Approximate values: calculated results with some random noise added.

For the segregation energy per defect for the C-doped Cu Σ11(113) grain boundary (interstitial site 1, 2-fold cell), the approximate r2SCAN (Ansatz, relaxing) value is about -0.75 eV.
Entry for a substitutional Te impurity (As or P site) at the In0.5Ga0.5P/GaAs(001) interface (1.56×10¹⁴ per cm²): approximate r²SCAN segregation energy (from the interior of GaAs) = -0.08 eV.
Estimated metastable transition level above valence band (+2/+1) for S on O's site next to Ta on Hf's site in monoclinic HfO2 (P21/c) (remark: a level of S_O–Ta_Hf may be missing) (approximate r²SCAN): 0.4 eV.
With the approximate r2SCAN+rVV10 with HSE06 band edges functional, the conduction offset (film less substrate) for antimony trisulfide (100) (Pnma) grown on praseodymium oxybromide (001) (P4/nmm) (remark: 4f levels left out) works out to about -1.41 eV.
System: the complex formed by a Ga vacancy and a Si-on-Ga substitution in monoclinic Ga2O3 (remark: Si_Ga–v_Ga can rearrange into a lower defect; v_Ga can rearrange into a lower defect); functional: approximate HSE; binding energy (positive if they attract) (between neutral defects): 3.07 eV.
If you need the migration barrier (in all three dimensions) for vacancy-assisted diffusion of substitutional C on O sites in zircon-type ZrSiO4 (I41/amd, doubly negative), approximate r²SCAN gives about 4.2 eV.
